Estimates for ideal, clean interfaces

* GaF3(01-12) grown on Ta2O5(110): ML-predicted r²SCAN+rVV10 W_sep 0.69 J/m2
* Im-3m V(110) on Pnma LaInO3(100): ML-predicted r²SCAN+rVV10 (remark: this method failed a lab check: work of separation) W_sep 3.64 J/m2
* WC(10-10) grown on LaMg2(100): ML-predicted r²SCAN+rVV10 W_sep 3.31 J/m2
* CoSn2(110) grown on Pt(100): ML-predicted r²SCAN+rVV10 W_sep 3.61 J/m2
* MgPdF6(01-12) grown on InBO3(10-11): ML-predicted r²SCAN+rVV10 W_sep 0.81 J/m2
* LiI(100) grown on Sc2O2S(0001): ML-predicted r²SCAN+rVV10 W_sep 0.33 J/m2
* AgScSe2(10-12) grown on CaGa2As2(10-14): ML-predicted r²SCAN+rVV10 W_sep 1.11 J/m2
* Fm-3m Al(111) on Pm-3m SrTiO3(110): ML-predicted r²SCAN+rVV10 (remark: this method failed a lab check: work of separation) W_sep 1.13 J/m2
* BaMg2As2(0001) grown on cubic C(111): ML-predicted r²SCAN+rVV10 W_sep 1.52 J/m2
* La(111) on MgO(110) (rock salt structure): ML-predicted r²SCAN+rVV10 (remark: this method failed a lab check: a work of adhesion's change between two substrates) W_sep 1.96 J/m2
* GaAs(110) grown on YOF(0001): ML-predicted r²SCAN+rVV10 W_sep 0.24 J/m2
* MgO(100) grown on RbGeI3(100): ML-predicted r²SCAN+rVV10 W_sep 0.22 J/m2
* ZnO2H2(001) grown on LiZnN(110): ML-predicted r²SCAN+rVV10 W_sep 1.73 J/m2
* Mo3Ga(100) grown on NbPd3(001): ML-predicted r²SCAN+rVV10 W_sep 4.62 J/m2
* YPd3(100) grown on NaErS2(0001): ML-predicted r²SCAN+rVV10 (remark: this method failed a lab check: work of separation) W_sep 1.01 J/m2
* Al(110) grown on Dy(0001): ML-predicted r²SCAN+rVV10 W_sep 2.52 J/m2
* I41/amd ZrSiO4(100) on R-3 CrI3(0001): ML-predicted r²SCAN+rVV10 W_sep 0.27 J/m2
* Pm-3m FeRh(100) on P63/mmc Sr(0001): ML-predicted r²SCAN+rVV10 W_sep 2.45 J/m2
* GaSb(110) grown on GaO2H(100): ML-predicted r²SCAN+rVV10 W_sep 0.49 J/m2
* TiGe2(111) grown on CoGe(100): ML-predicted r²SCAN+rVV10 W_sep 2.69 J/m2
* NiB(111) grown on Mo(100): ML-predicted r²SCAN+rVV10 W_sep 4.54 J/m2
* TiSb2(101) grown on CeO2(111): ML-predicted r²SCAN+rVV10 (remark: this method failed a lab check: work of separation) W_sep 1.57 J/m2
* TaB2(0001) grown on CoSn(10-10): ML-predicted r²SCAN+rVV10 W_sep 4.41 J/m2
* MoP(10-10) grown on Bi(0001): ML-predicted r²SCAN+rVV10 W_sep 0.79 J/m2